Estimated by a model fitted to DFT

Within ML-estimated r2SCAN+rVV10, the Mo2C(010)/PtGe(101) interface is found to have a work of separation of 3.38 J/m². Fm-3m Co2FeAl(100) on Pm-3m YMg(110) was studied in ML-estimated r2SCAN+rVV10, where its work of separation equals 3.39 J/m². Within ML-estimated r2SCAN+rVV10, the Al(111)–Ta2O5(110) interface (remark: this method failed a lab check: a work of adhesion's change between two substrates) is found to have a work of separation of 1.19 J/m². Within ML-estimated r2SCAN+rVV10, Pm-3m ScPt3(111) on Fm-3m DyH2(111) is found to have a work of separation of 2.89 J/m². Within ML-estimated r2SCAN+rVV10, the ZrSi2(001)/ZrSi(010) interface is found to have a work of separation of 2.55 J/m². Within ML-estimated r2SCAN+rVV10, I4/mmm In(001) on Fd-3m MgSc2S4(100) (remark: this method failed a lab check: work of separation) is found to have a work of separation of 0.65 J/m². the AgScSe2(0001)/Nd2O2S(0001) interface was studied in ML-estimated r2SCAN+rVV10, where its work of separation equals 1.04 J/m². the Ni3S2(21-31)/hexagonal La(0001) interface was studied in ML-estimated r2SCAN+rVV10, where its work of separation equals 2.83 J/m². the Hf3Si2(100)/AuSn(10-11) interface was studied in ML-estimated r2SCAN+rVV10, where its work of separation equals 2.77 J/m². the YZn(110)/Cu(110) interface was studied in ML-estimated r2SCAN+rVV10, where its work of separation equals 3.29 J/m². the Be(0001)/Sr3As4(010) interface was studied in ML-estimated r2SCAN+rVV10 (remark: this method failed a lab check: work of separation), where its work of separation equals 1.15 J/m². Within ML-estimated r2SCAN+rVV10, the LiZn(100)/KF(100) interface (remark: this method failed a lab check: work of separation) is found to have a work of separation of 0.39 J/m². Within ML-estimated r2SCAN+rVV10, the Pt3Sn(111)–B-terminated ScB2(0001) interface (remark: this method has passed no lab check, and failed one on pairs that react) is found to have a work of separation of 3.67 J/m². Within ML-estimated r2SCAN+rVV10, the ZrRh3(100)/PtAl(110) interface is found to have a work of separation of 3.93 J/m². Within ML-estimated r2SCAN+rVV10, the BaPd(010)/ZrH2(101) interface is found to have a work of separation of 0.81 J/m². the Bi2O2Te(112)/PbS(111) interface was studied in ML-estimated r2SCAN+rVV10, where its work of separation equals 0.49 J/m².